Machine-learning estimates, not calculations

ML-estimated HSE06 predicts that Ba on Si's site next to Cl on C's site in 4H-SiC has a E_B (neutral) of 4.7 eV. ML-estimated HSE06 gives the 1NN complex of one Sc atom in place of a host Zn atom with P on the Zn sublattice in zinc-blende ZnSe in F-43m a binding energy (positive if they attract) (Fermi level at the valence band's top) of -0.13 eV. ML-estimated HSE06 gives Na on Hf's site next to interstitial Cr in monoclinic HfO2 a binding energy associated with Na_Hf(-3) + Cr_i(+1) → Na_Hf–Cr_i(-2) of 1.54 eV. ML-HSE06 gives a complex of Ca replacing a Zn atom and interstitial In in crystalline InGaZnO4, with Ga and Zn ordered in rows a binding energy evaluated at mid-gap of 0.49 eV. ML-estimated HSE06 gives the first-neighbour pair formed by the Li_Zr substitutional defect and Ge on the Si sublattice in zircon, ZrSiO4 a fixed-charge binding energy for Ge_Si(0) + Li_Zr(-3) → Ge_Si–Li_Zr(-3) of 0.13 eV. ML-HSE06 gives the hydrogen interstitial adjacent to the vanadium interstitial in monoclinic zirconia in P2₁/c, No. 14 (remark: shallow levels aren't counted) a (2+/3+) triple donor level above the valence band of 2.92 eV. surrogate HSE06 predicts that Sr migration by the interstitial mechanism in ZnO in P63mc (wurtzite, charge +2) has a migration barrier of 0.68 eV. estimated HSE06 gives a complex of C on the Al site and a Li interstitial in α-Al2O3 in R-3c (remark: shallow levels aren't counted) a +2/0 transition level relative to the CBM (downward) of 3.79 eV. ML-r2SCAN predicts that interstitial W diffusion in CdTe in F-43m (zinc-blende, charge 0) has a hopping barrier for long-range diffusion of 0.87 eV. estimated HSE06 predicts that the first-neighbour pair formed by one Ag atom in place of a host In atom and Y on the In sublattice in bixbyite In2O3 in Ia-3 (remark: shallow levels aren't counted) has a transition level above valence band (0/-1) of 1.2 eV. ML-estimated HSE06 gives a Ga vacancy beside substitutional Si on the Ga sublattice in wurtzite GaN a binding energy (positive if they attract) (Si_Ga(+1) + v_Ga(-2) → Si_Ga–v_Ga(-1)) of 1.23 eV. ML-estimated HSE06 predicts that the nearest-neighbour pair of Ta substituting for In and the Nb-on-Ga substitution in CuAu-I ordered InGaAs2 in P-4m2 (an ordered alloy) has a fixed-charge binding energy (q = +1) of 0.21 eV. ML-HSE06 predicts that Cl on Si's site next to interstitial Mn in silicon (remark: shallow levels aren't counted) has a +2/+1 thermodynamic level (from VBM) of 0.38 eV. surrogate HSE06 predicts that the +1 state of interstitial Ga in SiO2 (α-quartz) has a kinetic barrier to long-range diffusion of 0.25 eV. ML-estimated r2SCAN gives interstitial Sb, q = +5 in GeO2 (rutile) a migration energy of 2.1 eV. surrogate r2SCAN gives As on O moving with a neighbouring V_O with charge +1 in tetragonal SrTiO3 a migration barrier of 1.39 eV. surrogate HSE06 predicts that a complex of silver on the lanthanum site and carbon replacing a lanthanum atom in hexagonal La2O3 in P-3m1 (remark: shallow levels aren't counted) has a ε(+2/+1) − E_V of 0.62 eV. estimated HSE06 gives the Ge_Ca-Sr_Ca complex in fluorite CaF2 (remark: shallow levels aren't counted) a transition level above valence band (+2/0) of 4.79 eV. ML-predicted HSE06 gives the Fe_In-P_In complex in zinc-blende InP a binding energy (attraction positive) for Fe_In(-1) + P_In(0) → Fe_In–P_In(-1) of 0.19 eV. surrogate HSE06 predicts that Sr replacing a Hf atom beside Ca at a Hf site in HfZrO4 in Pc (an ordered alloy) has a defect-pair binding energy for Ca_Hf(0) + Sr_Hf(+1) → Ca_Hf–Sr_Hf(+1) of 0.81 eV. ML-HSE06 predicts that the V_Sb defect in the first coordination shell of the Ba-on-Ga substitution in zinc-blende GaSb in F-43m has a complex binding energy, Ba_Ga(-1) + v_Sb(+1) → Ba_Ga–v_Sb(0) of 1.36 eV. estimated HSE06 gives Mo on the Ga sublattice adjacent to substitutional Ti on the Ga site in zinc-blende GaAs (remark: shallow levels aren't counted) a transition level for 0/-1 relative to the VBM of 1.23 eV. ML-estimated HSE06 gives a single C atom replacing N immediately neighbouring one Mn atom in place of a host Al atom in wurtzite AlN in P63mc (remark: shallow levels aren't counted) a ε(+5/+1) − E_V of 0.09 eV. ML-HSE06 gives Sc on Ga's site next to interstitial Cr in cubic GaP (remark: shallow levels aren't counted) a +2/+1 thermodynamic level (from VBM) of 0.21 eV. ML-HSE06 predicts that a defect pair of a Ti atom occupying a Ga lattice site and a vanadium interstitial defect in monoclinic Ga2O3 has a binding energy (positive if they attract) (Ti_Ga(0) + vanadium_i(0) → Ti_Ga–vanadium_i(0)) of 0.27 eV. surrogate HSE06 gives N on O's site next to Zr on Ce's site in ceria (CeO2) in Fm-3m a binding energy, neutral complex from neutral partners of 0.27 eV. ML-HSE06 gives one O atom in place of a host Ge atom and Ta substituting for Ge side by side in diamond-cubic Ge (remark: shallow levels aren't counted) a thermodynamic +1/0 level above the valence band of 0.39 eV. surrogate r2SCAN predicts that Hf on interstitial sites carrying total charge 0 in zinc-blende ZnS has an energy barrier for diffusion (excluding formation) of 1.17 eV. ML-HSE06 gives the Ge_Y-Sn_Y complex in cubic Y2O3 (remark: shallow levels aren't counted) a -3/-4 charge-state transition energy above the VBM of 5.47 eV. ML-predicted HSE06 gives the P interstitial, q = +1 in anatase TiO2 a migration energy of 1.39 eV. surrogate HSE06 predicts that Fe on the Mo site paired with a Ti_Mo substitution in bulk 2H-MoS2 has a binding energy (positive if they attract) (Fermi level at the conduction band's bottom) of -0.16 eV. ML-estimated HSE06 gives the 1NN complex of interstitial Mn with the Si vacancy in hafnon, HfSiO4 an equilibrium binding energy at mid-gap of 4.94 eV.